Machine-learning estimates, not calculations

At the surrogate r²SCAN+rVV10 level, a film of Ni<sub>3</sub>Si(100) [Pm-3m] on TiS<sub>3</sub>(001) [P2<sub>1</sub>/m] (remark: this method failed a lab check: work of separation) shows a work of separation of 2.5 J/m².

According to surrogate r²SCAN+rVV10, a film of PdAs<sub>2</sub>(110) [Pa-3] on CaZrO<sub>3</sub>(010) [Pnma] (remark: this method failed a lab check: work of separation) has a work of separation of 0.74 J/m².